Machine-learning estimates, not calculations

estimated r2SCAN+rVV10 gives Ta<sub>6</sub>S(10-1)/cesium zirconium chloride (110) (remark: this method failed a lab check: work of separation) a work of separation (WoS) of 0.59 J/m2.
estimated r2SCAN+rVV10 gives gold(100)/CsAgO(110) (remark: this method failed a lab check: work of separation) a work of separation (WoS) of 0.66 J/m2.
estimated r2SCAN+rVV10 gives I4/mcm Ta2B(101) on P-6m2 ZrTe(10-10) a work of separation (WoS) of 1.98 J/m2.
estimated r2SCAN+rVV10 predicts that molybdenum diphosphide (010)/yttrium diboride (10-10) has a work of separation (WoS) of 2.73 J/m2.